# Predictions of a model fitted to DFT for known or invented materials

When Cl7K6 (P2/m) is calculated with ML-r²SCAN+rVV10, the modulus of rigidity (G) is 8.7 GPa.

When Be4La2NbPt11Zn4 (P4/mmm) is calculated with ML-r²SCAN, the modulus of rigidity (G) is 68 GPa.

When NaMg3Sc7SiO16 (P1) is calculated with ML-r²SCAN+U, the modulus of rigidity (G) is 78 GPa.

When AgBiW2O8 (P21) is calculated with ML-r²SCAN+U, the modulus of rigidity (G) is 37.1 GPa.

We ran ML-r²SCAN on RhSe4 (P4/mcc) and found that its modulus of rigidity (G) is 30.8 GPa.

We ran ML-r²SCAN on Br10Ca3Cl2Cs2Na4 (R3) and found that its modulus of rigidity (G) is 9.7 GPa.

We ran ML-r²SCAN on Zr2NiGeTb4 (Amm2) and found that its modulus of rigidity (G) is 35.1 GPa.

When IrLa5Se4 (I4/mmm) is calculated with ML-r²SCAN+rVV10, the modulus of rigidity (G) is 34.7 GPa.